Within ML-r2SCAN+rVV10, quasi-harmonic to first order, Rh3Na2S2 (rhodium sodium sulfide) in R-3m, no. 166 is found to have a mean linear thermal expansion coefficient at 300 K from r2SCAN of 19 ppm/°C.
Within ML-r2SCAN, quasi-harmonic to first order, Ag13Ta12N11 (silver tantalum nitride) in R3m, no. 160 is found to have a mean linear thermal expansion coefficient at 300 K from r2SCAN of 10 ppm/°C.
Within ML-DFT-r2SCAN, SrAl2Si2 (strontium aluminum silicide) in P-3m1, no. 164 is found to have a direction-averaged coefficient of linear thermal expansion (CLTE) at 300 K of 10 ppm/°C.
MnAl2Si (manganese aluminum silicide) in Cmce, no. 64 was studied in ML-r2SCAN, quasi-harmonic to first order, where its mean linear thermal expansion coefficient at 300 K from r2SCAN equals 11 ppm/°C.
chalcopyrite CdSiP2 was studied in ML-DFT-r2SCAN, where its direction-averaged coefficient of linear thermal expansion (CLTE) at 300 K equals 5 ppm/°C.
Within ML-r2SCAN, quasi-harmonic to first order, HfTa2W3 intermetallic in Pmm2, no. 25 is found to have a mean linear thermal expansion coefficient at 300 K from r2SCAN of 5 ppm/°C.
NdBi in Fm-3m was studied in ML-r2SCAN, quasi-harmonic to first order, where its mean linear thermal expansion coefficient at 300 K from r2SCAN equals 11 ppm/°C.
Within ML-DFT-r2SCAN, YSc3Mn8B4C4 in P2/m, no. 10 is found to have a direction-averaged coefficient of linear thermal expansion (CLTE) at 300 K of 8 ppm/°C.
Within ML-DFT-r2SCAN, Eu3Si6O9N4 in P3 is found to have a direction-averaged coefficient of linear thermal expansion (CLTE) at 300 K of 8 ppm/°C.
Ni2ZrGa intermetallic in Fm-3m, no. 225 was studied in ML-DFT-r2SCAN, where its direction-averaged coefficient of linear thermal expansion (CLTE) at 300 K equals 13 ppm/°C.
Mn3Fe7NiPd7 in P4/mmm was studied in ML-DFT-r2SCAN, where its direction-averaged coefficient of linear thermal expansion (CLTE) at 300 K equals 13 ppm/°C.
Within ML-r2SCAN, quasi-harmonic to first order, HoBO3 in R-3c, no. 167 is found to have a mean linear thermal expansion coefficient at 300 K from r2SCAN of 3 ppm/°C.
Within ML-DFT-r2SCAN, KCO2N3 in P21/c is found to have a direction-averaged coefficient of linear thermal expansion (CLTE) at 300 K of 34 ppm/°C.
IrCdTlH6 (iridium cadmium thallium hydride) in P312, no. 149 was studied in ML-r2SCAN, quasi-harmonic to first order, where its mean linear thermal expansion coefficient at 300 K from r2SCAN equals 18 ppm/°C.
Within ML-r2SCAN, quasi-harmonic to first order, Ta5Pt4B8 in Immm is found to have a mean linear thermal expansion coefficient at 300 K from r2SCAN of 7 ppm/°C.
HoRh3As2 (holmium rhodium arsenide) in C2/m, no. 12 was studied in ML-DFT-r2SCAN, where its direction-averaged coefficient of linear thermal expansion (CLTE) at 300 K equals 10 ppm/°C.
SrAg10Al2 intermetallic in P4/nmm, no. 129 was studied in ML-r2SCAN, quasi-harmonic to first order, where its mean linear thermal expansion coefficient at 300 K from r2SCAN equals 19 ppm/°C.
Within ML-r2SCAN, quasi-harmonic to first order, SrCa7Mo8O32 in P-4 is found to have a mean linear thermal expansion coefficient at 300 K from r2SCAN of 13 ppm/°C.
Within ML-r2SCAN, quasi-harmonic to first order, YNbC2 (yttrium niobium carbide) in Cc, no. 9 is found to have a mean linear thermal expansion coefficient at 300 K from r2SCAN of 6 ppm/°C.
Sm2MgSi2 (samarium magnesium silicide) in P4/mbm, no. 127 was studied in ML-r2SCAN, quasi-harmonic to first order, where its mean linear thermal expansion coefficient at 300 K from r2SCAN equals 11 ppm/°C.
Within ML-r2SCAN+rVV10, quasi-harmonic to first order, Sr4Zn2IrPd intermetallic in P-3m1, no. 164 is found to have a mean linear thermal expansion coefficient at 300 K from r2SCAN of 15 ppm/°C.
VCu2Te2IrSe6 in Cm, no. 8 was studied in ML-r2SCAN, quasi-harmonic to first order, where its mean linear thermal expansion coefficient at 300 K from r2SCAN equals 12 ppm/°C.
Cs2Ta4ZnS6O6 in Pbcn, no. 60 was studied in ML-DFT-r2SCAN, where its direction-averaged coefficient of linear thermal expansion (CLTE) at 300 K equals 11 ppm/°C.
Within ML-r2SCAN, quasi-harmonic to first order, Mg2SiTe4 in I-4, no. 82 is found to have a mean linear thermal expansion coefficient at 300 K from r2SCAN of 9 ppm/°C.